ML-r²SCAN gives Sr(BH₄)₂ [R3̄m, #166] (remark: without LO-TO splitting) a highest Γ-point phonon frequency of 2526 cm-1.
ML-r²SCAN predicts that Ba2La2Zn2In2Au3 [P21/m] (remark: without LO-TO splitting) has a highest Γ-point phonon frequency of 166 cm-1.
ML-r²SCAN+U predicts that nickel iron niobium oxide (Ni₂FeNbO₆) [R3, #146] (remark: without LO-TO splitting) has a highest Γ-point phonon frequency of 754 cm-1.
ML-HSE06 gives samarium erbium cobalt oxide (Sm₂ErCoO₆) [R3c, #161] (remark: without LO-TO splitting) a highest Γ-point phonon frequency of 697 cm-1.
ML-r²SCAN predicts that GdP7O19 [P-6c2] (remark: without LO-TO splitting) has a highest Γ-point phonon frequency of 1440 cm-1.
ML-r²SCAN+U+rVV10 predicts that TeBr₃ [P6₃/mcm, #193] (remark: without LO-TO splitting) has a highest Γ-point phonon frequency of 210 cm-1.
ML-r²SCAN+rVV10 gives gallium sulfide (Ga₂S₃) [P6₁, #169] (remark: without LO-TO splitting) a highest Γ-point phonon frequency of 418 cm-1.
ML-r²SCAN+rVV10 predicts that NbO₂Br [Cmcm, #63] (remark: without LO-TO splitting) has a highest Γ-point phonon frequency of 841 cm-1.
ML-r²SCAN predicts that magnesium tin oxide (MgSnO₃) [C2/c, #15] (remark: without LO-TO splitting) has a highest Γ-point phonon frequency of 724 cm-1.
ML-r²SCAN gives nickel aluminum boride (Ni₂AlB₂) [Cmmm, #65] (remark: without LO-TO splitting) a highest Γ-point phonon frequency of 891 cm-1.
ML-r²SCAN+rVV10 predicts that Li₂C₂N₈·2H₂O [P1̄, #2] (remark: without LO-TO splitting) has a highest Γ-point phonon frequency of 3457 cm-1.
ML-r²SCAN+U gives barium indium chromium fluoride (BaInCrF₆) [P4, #75] (remark: without LO-TO splitting) a highest Γ-point phonon frequency of 549 cm-1.
ML-r²SCANh predicts that NaAcOsO6 [P312] (remark: without LO-TO splitting) has a highest Γ-point phonon frequency of 812 cm-1.
ML-r²SCANh gives Cs4NaLi3N8O24 [R3] (remark: without LO-TO splitting) a highest Γ-point phonon frequency of 1474 cm-1.
ML-r²SCAN+rVV10 gives SbPO₂F₆ [P4mm, #99] (remark: without LO-TO splitting) a highest Γ-point phonon frequency of 1203 cm-1.
ML-PBEsol gives GdLuTa2O8 [I-42m] (remark: without LO-TO splitting) a highest Γ-point phonon frequency of 805 cm-1.